Learned estimates of DFT results for materials that may not exist.

1. V2WCo9 (R3m): ML-r²SCAN intensity reflection coefficient at 633 nm 67.0 %
2. Y5WAl4 (P4/mmm): ML-r²SCAN intensity reflection coefficient at 633 nm 55.9 %
3. La2YAl (P4mm): ML-r²SCAN intensity reflection coefficient at 633 nm 63.4 %
4. NbBi (Pnma): ML-r²SCAN intensity reflection coefficient at 633 nm 53.3 %
5. Ba2GeSbN (P2_1/m): ML-r2SCAN+rVV10 intensity reflection coefficient at 633 nm 34.4 %
6. Ru4InSn (C2/m): ML-r²SCAN intensity reflection coefficient at 633 nm 60.5 %
7. Ti2CuN (R-3m): ML-r²SCAN intensity reflection coefficient at 633 nm 52.8 %
8. In12CuSiPd3Au25 (I4/mmm): ML-r²SCAN intensity reflection coefficient at 633 nm 75.3 %
9. In2NiCu3Sn4 (P-4m2): ML-r²SCAN intensity reflection coefficient at 633 nm 71.6 %
10. Ca2GeSbAs (P2_1/m): ML-r2SCAN+rVV10 intensity reflection coefficient at 633 nm 38.5 %
11. Al8Cu5Rh6W3 (P-6m2): ML-r²SCAN intensity reflection coefficient at 633 nm 56.1 %
12. Ba2NiRh3Sb4 (P-4m2): ML-r²SCAN intensity reflection coefficient at 633 nm 48.9 %
13. Ti2In3Ni4Pb3 (I4/mcm): ML-r²SCAN intensity reflection coefficient at 633 nm 56.9 %
14. Ti7Ge (C2/m): ML-r²SCAN intensity reflection coefficient at 633 nm 55.8 %
15. SrAu2Ge2 (P-3): ML-r²SCAN intensity reflection coefficient at 633 nm 53.7 %
16. NbNi15Pd4 (P4/mmm): ML-r²SCAN intensity reflection coefficient at 633 nm 68.9 %